Estimated by a model fitted to DFT

| Compound | Space group | Case | Functional | Result |
|---|---|---|---|---|
| InGaZnO4 | P2/m | Ge on Ga's site next to a vacancy of Ga, an ordered alloy | surrogate hybrid DFT (HSE06) | pairing energy for Ge_Ga• + V_Ga× -> (Ge_Ga–V_Ga)• (energy cost of separating the pair) 0.3 eV |
| Ga1 P1 | F-43m | tin hopping between interstitial positions, zinc-blende, q=+2 | estimated DFT (r2SCAN) | migration barrier 1.34 eV |